Values estimated by a neural network for real and hypothetical materials

1. MgNi₂HgO₄ in R-3m, rhombohedral: ML-r²SCANh (remark: without LO-TO splitting) top zone-centre optical mode 607 1/cm
2. KIr₄Sb₁₂ in Im-3, cubic: ML-r²SCAN (remark: without LO-TO splitting) top zone-centre optical mode 202 1/cm
3. CaPd(SeO₃)₂ in C2/c, monoclinic: ML-r²SCAN (remark: without LO-TO splitting) top zone-centre optical mode 836 1/cm
4. SnMoO₂ in P2/c, monoclinic: ML-r²SCAN+U+rVV10 (remark: without LO-TO splitting) top zone-centre optical mode 562 1/cm
5. CsLuP2O7 in P21/c: ML-r²SCAN (remark: without LO-TO splitting) top zone-centre optical mode 1238 1/cm
6. LaScTeO6 in R3: ML-r²SCAN0 (remark: without LO-TO splitting) top zone-centre optical mode 742 1/cm
7. Mg₄H₁₈C₂₁S₁₀N₁₈ in R3m, rhombohedral: ML-r²SCAN+rVV10 (remark: without LO-TO splitting) top zone-centre optical mode 3453 1/cm
8. phenacite-type Li₂MoO₄: ML-r²SCAN (remark: without LO-TO splitting) top zone-centre optical mode 941 1/cm
9. Rb₂ScPuO₆ in Fm-3m, cubic: ML-r²SCAN (remark: without LO-TO splitting) top zone-centre optical mode 723 1/cm
10. Bi₂TeS₂ in P321, trigonal: ML-r²SCAN (remark: without LO-TO splitting) top zone-centre optical mode 243 1/cm
11. Cs7K7Cd14Cu3OF47 in R3m: ML-r²SCAN (remark: without LO-TO splitting) top zone-centre optical mode 533 1/cm
12. Ca2Zr7O16 in R-3: ML-r²SCAN (remark: without LO-TO splitting) top zone-centre optical mode 769 1/cm
13. RhTiSbO₆ in P4₂nm, tetragonal: ML-r²SCAN (remark: without LO-TO splitting) top zone-centre optical mode 790 1/cm
14. Ra₂SrZr₂O₇ in I4/mmm, tetragonal: ML-r²SCAN (remark: without LO-TO splitting) top zone-centre optical mode 665 1/cm
15. Sc₅TiIn₆ in Immm, orthorhombic: ML-r²SCAN (remark: without LO-TO splitting) top zone-centre optical mode 236 1/cm
16. MgBaO2 in Pmmn: ML-r²SCAN (remark: without LO-TO splitting) top zone-centre optical mode 579 1/cm
17. Gd₂MgZnO₅ in P-3, trigonal: ML-r²SCAN (remark: without LO-TO splitting) top zone-centre optical mode 643 1/cm
18. BaTm₂O₄ in P-6, hexagonal: ML-r²SCANh (remark: without LO-TO splitting) top zone-centre optical mode 606 1/cm
19. PdIn₂SiSe₆ in P3₁, trigonal: ML-r²SCANh (remark: without LO-TO splitting) top zone-centre optical mode 461 1/cm
20. H₂TeO₄ in C2/m, monoclinic: ML-r²SCAN (remark: without LO-TO splitting) top zone-centre optical mode 3279 1/cm
21. Lu2Pt2O7 in Fd-3m: ML-r²SCAN (remark: without LO-TO splitting) top zone-centre optical mode 714 1/cm
22. Ca₂ZrTiN₄ in P2/m, monoclinic: ML-r²SCAN (remark: without LO-TO splitting) top zone-centre optical mode 656 1/cm
23. ZrCo2Ni4 in I4/mmm: ML-r²SCAN (remark: without LO-TO splitting) top zone-centre optical mode 322 1/cm
24. NaGaSi2O6 in C2/c: ML-HSE06 (remark: without LO-TO splitting) top zone-centre optical mode 1091 1/cm